According to ML-r2SCAN meta-GGA, Al3In2Ag6RhO12 [C2/m] has an Eg (r2SCAN, no SOC) of 0.97 eV.
At the ML-r2SCAN meta-GGA level, C₁₃H₆S₁₂ [P1̄] shows an Eg (r2SCAN, no SOC) of 1.24 eV.
At the ML-r2SCAN meta-GGA level, Cs₂YbFe(ON)₆ [Fm3̄m] shows an Eg (r2SCAN, no SOC) of 0.44 eV.
According to ML-r2SCAN meta-GGA, As₂S₃ (arsenic trisulfide) [C2/m] has an Eg (r2SCAN, no SOC) of 1.06 eV.
At the ML-r2SCAN meta-GGA level, RaTc₂O₈ [C2/m] shows an Eg (r2SCAN, no SOC) of 3.54 eV.
According to ML-r2SCAN meta-GGA, Y3TaO7 [C2221] has an Eg (r2SCAN, no SOC) of 4.08 eV.
According to ML-r2SCAN meta-GGA, Ba₆O₅S [C2/m] has an Eg (r2SCAN, no SOC) of 2.52 eV.
At the ML-r2SCAN meta-GGA level, CsNa3Se2 [P-3m1] shows an Eg (r2SCAN, no SOC) of 2.42 eV.
According to ML-r2SCAN meta-GGA, Cs₆BAs₃ [P4₁] has an Eg (r2SCAN, no SOC) of 1.23 eV.
According to ML-r2SCAN meta-GGA, NaSeO₃F [C2/m] has an Eg (r2SCAN, no SOC) of 4.33 eV.
According to ML-r2SCAN meta-GGA, BaCd₂F₆ [P3̄1m] has an Eg (r2SCAN, no SOC) of 4.81 eV.
At the ML-r2SCAN meta-GGA level, C₈H₈Cl₄N₄Pt [Cmce] shows an Eg (r2SCAN, no SOC) of 2.31 eV.
According to ML-r2SCAN meta-GGA, Bi₆SnTe₁₀ [R3̄m] has an Eg (r2SCAN, no SOC) of 0.69 eV.
According to ML-r2SCAN meta-GGA, monoclinic lanthanum phosphate has an Eg (r2SCAN, no SOC) of 5.61 eV.
At the ML-r2SCAN meta-GGA level, TiTeSe₄ [C2/m] shows an Eg (r2SCAN, no SOC) of 0.17 eV.
At the ML-r2SCAN meta-GGA level, Al₂₈H₄₆Na₂N₄ [P1̄] shows an Eg (r2SCAN, no SOC) of 2.71 eV.
At the ML-r2SCAN meta-GGA level, CsNaZnF4 [I4mm] shows an Eg (r2SCAN, no SOC) of 5.00 eV.
At the ML-r2SCAN meta-GGA level, Ag₂ScInTe₄ [I4̄] shows an Eg (r2SCAN, no SOC) of 1.44 eV.
According to ML-r2SCAN meta-GGA, Ca2AlTaO6 [R-3] has an Eg (r2SCAN, no SOC) of 4.62 eV.
At the ML-r2SCAN meta-GGA level, Cl₂₀H₂₀Se₄Sn [I4̄] shows an Eg (r2SCAN, no SOC) of 2.74 eV.
According to ML-r2SCAN meta-GGA, FrSbCu₂Cl₄ [I222] has an Eg (r2SCAN, no SOC) of 1.84 eV.
At the ML-r2SCAN meta-GGA level, Si7H8As2 [P63] shows an Eg (r2SCAN, no SOC) of 2.56 eV.
At the ML-r2SCAN meta-GGA level, Cs₄V₂O₇ [C2/m] shows an Eg (r2SCAN, no SOC) of 3.93 eV.
According to ML-r2SCAN meta-GGA, Ba₆Y₂W₃O₁₈ [R3̄m] has an Eg (r2SCAN, no SOC) of 3.20 eV.